Surrogate-model predictions

Calculations on a (201̄)-oriented surface of monoclinic La₃Ni₄In₇ (space group C2/m) with ML-r2SCAN+rVV10 yield a work function of 3.8 eV.
With ML-r2SCAN, we obtain for tetragonal SrZn₂Sn₂ (space group I4/mmm) an estimated band gap Eg of 0.0 eV.
Calculations on a H interstitial defect in monoclinic strontium thiocyanate (space group C2/c) with ML-HSE06 (remark: further charges may be stable) yield a (0/−) level relative to the valence band maximum of 2.7 eV.
Calculations on the PdZn/BP (110) interface with ML-r2SCAN yield an interfacial energy of 1.9 J/m2.
Calculations on monolayer BiOCl contacted by Pt (111) with ML-r2SCAN+rVV10 yield a work per unit area to rigidly separate the interface of 0.5 J/m2.
Calculations on a defect chalcopyrite ZnIn₂Se₄ (001)/monoclinic Ta₂O₅ (110) junction with ML-r2SCAN+rVV10 (remark: this method failed a lab check) yield a separation work of 0.9 J/m2.
Calculations on a (112̄2)-oriented surface of hexagonal YAgSe (space group P6̄2m) with ML-r2SCAN yield an E_surf of 0.7 J/m2.
Calculations on Pb(111) on GeO2(0001) (quartz structure) with ML-r2SCAN+rVV10 with HSE06 band edges yield an electron injection barrier of 0.2 eV.
With ML-r2SCAN+rVV10, we obtain for monolayer BiOI contacted by Au (110) a work per unit area to rigidly separate the interface of 0.5 J/m2.
Calculations on ZrRh3 on GaAs(110) with ML-r2SCAN yield an interfacial energy of 0.2 J/m2.
With ML-r2SCAN+rVV10, we obtain for monolayer WSi₂N₄ contacted by Ta (100) a work per unit area to rigidly separate the interface of 0.8 J/m2.
Calculations on trigonal Cs₂LiRhBr₆ (space group P3̄m1) with ML-r2SCAN+rVV10, without spin-orbit coupling, over all directions yield an electron effective mass of 1.5 m₀.
Calculations on the Nb₃Ga/SiGe (001) interface with ML-r2SCAN yield an interfacial energy of 0.4 J/m2.
Calculations on a Si₀.₉₆₈₇₅Sn₀.₀₃₁₂₅/Si₀.₇₁₈₇₅Ge₀.₂₈₁₂₅ heterostructure (substrate: Si(001)) with ML-HSE06 + SOC (remark: this method failed a lab check) yield a ΔEv (first layer relative to the second layer) of -0.2 eV.
With ML-r2SCAN, we obtain for Tl dissolved in Ag at 600 K a ΔG_seg (bulk → GB) of -0.2 eV.
Calculations on monoclinic ZrY₂CrO₆ (space group P2₁/c) with ML-r2SCAN+U and HSE06 yield a static dielectric constant κ of 21.
Calculations on monoclinic HgGa₄As₄S (space group P2₁/c) with ML-r2SCAN yield an average lattice thermal conductivity κL at 300 K without isotope scattering (Boltzmann transport equation, r2SCAN) of 4 W/mK.
Calculations on rhombohedral RbLaS₂ (0001) on chalcopyrite AgAlTe₂ (101) with ML-r2SCAN+rVV10 with HSE06 band edges yield a ΔEv (film relative to the substrate) of 1.4 eV.
Calculations on a (100)-oriented surface of orthorhombic Ir₂Se₂O₇ (space group Imm2) with ML-r2SCAN+rVV10 yield an ionization potential of 5.4 eV.
With ML-r2SCAN+rVV10, we obtain for amorphous Hf₀.₃₆Al₀.₂₅Ti₀.₂₂Si₀.₁₇O₁.₈₇₅ (remark: a learned potential made the glass) a formation energy of -3.4 eV/atom.
With ML-r2SCAN, we obtain for the (01-1) surface of Li3Ta4O12 (space group P1) (from the bulk band edges) an ionization potential of 7.4 eV.
With ML-r2SCAN, we obtain for a (0001)-oriented surface of rhombohedral NiReSbO₇ (space group R3m) (from the bulk band edges) an ionization potential of 8.8 eV.
Calculations on the (110) surface of Li3GeS2 (space group P2/m) (from the bulk band edges) with ML-r2SCAN yield an ionization potential of 4.1 eV.
Calculations on amorphous Ge₂₈Se₆₁Te₁₁ with ML-r2SCAN (remark: a learned potential made the glass) yield a static k value of 9.
With ML-r2SCAN, we obtain for K2B4O7 (space group Fdd2) (temperature: 300) an average lattice thermal conductivity κL at 300 K without isotope scattering (Boltzmann transport equation, r2SCAN) of 1.6 W/mK.
Calculations on a Sn-on-Sb substitution in tetragonal Hf₂Pd₂AlSb (space group I4̄2d) with ML-r2SCAN with HSE06 band edges (remark: further charges may be stable) yield a (+/0) level relative to the valence band maximum of 0.0 eV.
With ML-r2SCAN, we obtain for V2CS2 (space group R-3m) a modulus of elasticity in shear of 36 GPa.
Calculations on a delafossite PtCoO₂ (0001)/rhombohedral Bi₂Te₃ (0001) junction with ML-r2SCAN+rVV10 (remark: this method failed a lab check) yield a separation work of 2.6 J/m2.
With ML-r2SCAN, we obtain for the VNi₃/InP (001) interface an interfacial energy of 0.3 J/m2.
With ML-PBEsol, we obtain for Rh2Cd3 (space group I4/mmm) a modulus of elasticity in shear of 48 GPa.
With ML-r2SCAN, we obtain for a (213̄0)-oriented surface of hexagonal Na₈SrCa₁₀Ga₂Pd (space group P6₃mc) a work function of 2.6 eV.
With ML-r2SCAN+rVV10, we obtain for a cubic BaMoO₃ (111)/IrBi₂ (110) (Pa3̄) junction (remark: this method failed a lab check) a separation work of 2.1 J/m2.